Machine-learning estimates, not calculations

{"compound": "4H-SiC", "system": "Ga substitutional on Si complexed with interstitial N (Ga(Si)–N(i))", "method": "ML-predicted HSE06", "remark": "shallow levels aren't counted", "transition level below conduction band (-1/-2) [eV]": 0.47}
{"compound": "monoclinic HfO2", "space_group": "P21/c, No. 14", "system": "Y substitutional on Hf complexed with a vacant Hf site (Y(Hf)–Va(Hf))", "method": "estimated HSE06", "remark": "shallow levels aren't counted", "transition level below conduction band (0/-1) [eV]": 4.58}
{"compound": "hexagonal GaN", "system": "Fe substitutional on Ga complexed with a Mn substitutional on Ga (Fe(Ga)–Mn(Ga))", "method": "surrogate HSE06", "remark": "shallow levels aren't counted", "transition level below conduction band (+2/+1) [eV]": 2.98}